Machine-learning estimates, not calculations

When LiPb(11-20) deposited on ZnO(10-10) is calculated with surrogate r²SCAN+rVV10 (remark: this method failed a lab check: work of separation), the work of separation is 1.2 J m-2.